Estimates for ideal, clean interfaces

ML-predicted r²SCAN+rVV10 run on V(110) on TiSi2(010) (C49 structure) (remark: this method has passed no lab check, and failed one on pairs that react) finished: interface separation energy = 5 J/m2
ML-predicted r²SCAN+rVV10 run on fcc Rh (100)/tetragonal La₂Pd₂O₅ (100) junction (remark: this method failed a lab check: work of separation) finished: work of separation per unit area = 1.6 J/m2
ML-predicted r²SCAN+rVV10 run on P63/mcm Hf5Si3(10-10) on P42/mnm IrO2(100) finished: work of separation per unit area = 5.9 J/m2
ML-predicted r²SCAN+rVV10 run on tetragonal Mn₃Ga (001)/rhombohedral LaCuO₃ (011̄2) junction finished: work of separation per unit area = 5.6 J/m2
ML-predicted r²SCAN+rVV10 run on hexagonal Cd (0001)/zinc-blende AlSb (111)B junction (remark: this method failed a lab check: work of separation) finished: work of separation per unit area = 0.9 J/m2
ML-predicted r²SCAN+rVV10 run on cubic Mo₃Ge (100)/β-CdUO₄ (010) junction (remark: this method failed a lab check: work of separation) finished: work of separation per unit area = 2.1 J/m2
ML-predicted r²SCAN+rVV10 run on Im-3m Na(100) on P63/mmc Tl(0001) finished: work of separation per unit area = 0.7 J/m2
ML-predicted r²SCAN+rVV10 run on bcc W (100)/fluorite-type NiSi₂ (111) junction finished: work of separation per unit area = 4.8 J/m2
ML-predicted r²SCAN+rVV10 run on B₂₇-TiB (101)/rutile IrO₂ (110) junction finished: work of separation per unit area = 5.6 J/m2
ML-predicted r²SCAN+rVV10 run on I4/m Hf5Te4(110) on C2/m NbTe2(10-1) finished: work of separation per unit area = 0.8 J/m2
ML-predicted r²SCAN+rVV10 run on cubic DyH₂ (111)/cubic Li₂AgSb (110) junction (remark: this method failed a lab check: work of separation) finished: work of separation per unit area = 1.2 J/m2
ML-predicted r²SCAN+rVV10 run on fcc Ag (100)/tetragonal Y₂BiO₂ (103) junction finished: work of separation per unit area = 1.3 J/m2
ML-predicted r²SCAN+rVV10 run on Pm-3m NdCd(100) on Pm-3m BaZrO3(100) (remark: this method failed a lab check: work of separation) finished: work of separation per unit area = 1.7 J/m2
ML-predicted r²SCAN+rVV10 run on R-3m PdCoO2(0001) on Pmmn Cu3Al(001) finished: work of separation per unit area = 4.7 J/m2
ML-predicted r²SCAN+rVV10 run on Cmc21 K2S3(100) on P-4m2 AlInAs2(100) [zincblende (110)] finished: work of separation per unit area = 0.9 J/m2
ML-predicted r²SCAN+rVV10 run on B2 YAg (111)/orthorhombic BaSi₂O₅ (100) junction (remark: this method failed a lab check: work of separation) finished: work of separation per unit area = 1.1 J/m2